formula; space group; case; theory; remark; E(0/+) - E_VBM [eV]
Y₂ZnS₄; Pnma; vanadium incorporated on the yttrium sublattice; ML-HSE06; further charges may be stable; 0.5
BaZnAsF; P4/nmm; lanthanum incorporated on the barium sublattice; ML-r2SCAN with HSE06 band edges; further charges may be stable; 1.1
CdIn₂Te₄; I4̄; yttrium incorporated on the cadmium sublattice; ML-HSE06; further charges may be stable; 1.6
C14H13N5O5; P-1; Cl on O's site; ML-r2SCAN+rVV10 with HSE06 band edges; further charges may be stable; 0.9
BaAu₂O₄; P2₁/m; fluorine incorporated on the oxygen sublattice; ML-r2SCAN with HSE06 band edges; further charges may be stable; 1.5
HgCdSe₂; Pna2₁; terbium incorporated on the cadmium sublattice; ML-r2SCAN+rVV10 with HSE06 band edges; "further charges may be stable; 4f levels left out"; 0.7
AgCrS2; R-3m; interstitial S; ML-HSE06; further charges may be stable; 0.4
KNbF₆; P4₂/mcm; niobium-on-potassium antisite defect; ML-r2SCAN with HSE06 band edges; further charges may be stable; 6.3
CrVO4-type InVO₄; -; arsenic incorporated on the indium sublattice; ML-HSE06; further charges may be stable; 2.7
Ti₂Ni₂AlBi; I4̄2d; oxygen incorporated on the bismuth sublattice; ML-HSE06; further charges may be stable; 0.3
cubic HfW₂O₈; -; fluorine incorporated on the oxygen sublattice; ML-r2SCAN with HSE06 band edges; further charges may be stable; 4.0
Sr₄RhTaO₈; Cmmm; tungsten incorporated on the tantalum sublattice; ML-r2SCAN with HSE06 band edges; further charges may be stable; 2.4
CaZnTeO; P-1; Te on Zn's site; ML-DD-RSH-CAM; further charges may be stable; 1.1
AcSc₃O₆; P2₁/m; chlorine incorporated on the oxygen sublattice; ML-HSE06; further charges may be stable; 4.3
Lu₂ZrO₅; Cmc2₁; vacancy on the oxygen sublattice; ML-r2SCAN with HSE06 band edges; further charges may be stable; 4.2
K4Sn2Hg2Te8Pt; Cc; interstitial K; ML-r2SCAN+rVV10 with HSE06 band edges; further charges may be stable; 1.2